Surrogate-model predictions for materials that may not exist:

ML-r2SCAN predicts that Ga3SnBiPdO3 (Cm, #8) has a plasma frequency of 3.49 eV.

ML-r2SCAN gives a V3Mn gate on amorphous Al2O3 (remark: a learned potential made the glass; this method failed a lab check) an effective work function of 3.90 eV.

ML-r2SCAN predicts that Hf4CuSi4 on InGaP2(001) has an interface energy of 0.25 J/m².

ML-r2SCAN gives Si-Al-O-N glass (cation ratio Si:Al = 66:34, N/(N+O) = 0.16) (remark: a learned potential made the glass) a static dielectric constant of 5.81.

ML-r2SCAN, without spin-orbit coupling, over all directions predicts that MgHgCd2Te4 (I-42m, #121) has a mean electron mass of 0.107 m_e.

ML-r2SCAN gives amorphous Ge60Al34Y6 oxynitride with 22% N (remark: a learned potential made the glass) a formation energy of -2.14 eV/atom.

ML-r2SCAN+rVV10 gives MgSiGeOx glass (Mg:Si:Ge = 48:46:6) (remark: a learned potential made the glass) a formation energy of -2.89 eV/atom.

ML-HSE06 gives SrSn2O5 (Pmmn, #59) an electronic permittivity of 3.40.

ML-PBEsol gives Ni3Pb (Pm-3m, #221) an energy of formation of 0.07 eV/atom.

ML-r2SCAN+rVV10 predicts that amorphous La80P11B9 oxynitride with 33% N (remark: a learned potential made the glass) has a formation energy of -2.85 eV/atom.

ML-r2SCAN+rVV10 gives Rb2NbBr2F4 (Fmmm, #69) a mean electron mass of 21.1 m_e.

ML-HSE06 predicts that Zn4B6O13 (110) (I-43m, #217) (from the bulk band edges) has an ionization energy of 8.66 eV.